ML-r²SCAN gives Sr2BeSi2O7 (space group P-421m) an average lattice thermal conductivity κL at 300 K without isotope scattering (Boltzmann transport equation, r2SCAN) of 4.9 W m⁻¹ K⁻¹.
ML-r²SCAN predicts that triclinic CeHfMg2N4 (space group P1) (300 K) has a lattice thermal conductivity κ_pure of isotopically pure material of 7.2 W m⁻¹ K⁻¹.
ML-r²SCAN predicts that AgGaS2 (space group Pmn21) (at 300 K) has a lattice thermal conductivity κ_pure of isotopically pure material of 1.27 W m⁻¹ K⁻¹.
ML-r²SCAN gives orthorhombic Al2N3Y (space group Cmc21) (300 K) a lattice thermal conductivity κ_pure of isotopically pure material of 19.1 W m⁻¹ K⁻¹.
ML-r2SCAN+U predicts that orthorhombic CoLi2O2 (space group Ibca) (300 K) has a lattice thermal conductivity κ_pure of isotopically pure material of 12.9 W m⁻¹ K⁻¹.
ML-r²SCAN gives trigonal KO8P2Ta (space group P-3) (temperature: 300) an average lattice thermal conductivity κL at 300 K without isotope scattering (Boltzmann transport equation, r2SCAN) of 1.33 W m⁻¹ K⁻¹.
ML-r2SCAN+rVV10 gives monoclinic Ag2Cr2MnS6 (space group C2/m) an average lattice thermal conductivity κL at 300 K without isotope scattering (Boltzmann transport equation, r2SCAN) of 6.5 W m⁻¹ K⁻¹.
ML-r2SCAN+U+rVV10 predicts that monoclinic As2FeO6Sn (space group C2/c) (300 K) has a lattice thermal conductivity κ_pure of isotopically pure material of 1.82 W m⁻¹ K⁻¹.
ML-r²SCAN gives cubic CoSeTa (space group P213) (300 K) a lattice thermal conductivity κ_pure of isotopically pure material of 10.2 W m⁻¹ K⁻¹.
ML-r2SCAN+rVV10 predicts that tetragonal samarium oxybromide (SmOBr) (space group P4/nmm) has an average lattice thermal conductivity κL at 300 K without isotope scattering (Boltzmann transport equation, r2SCAN) of 6.8 W m⁻¹ K⁻¹.
ML-r²SCAN gives tetragonal potassium tetraperoxotantalate (K3Ta(O2)4) (space group I-42m) an average lattice thermal conductivity κL at 300 K without isotope scattering (Boltzmann transport equation, r2SCAN) of 0.96 W m⁻¹ K⁻¹.
ML-r²SCAN predicts that monoclinic AsGdNb2O12Y2 (space group P2/c) (300 K) has a lattice thermal conductivity κ_pure of isotopically pure material of 2.94 W m⁻¹ K⁻¹.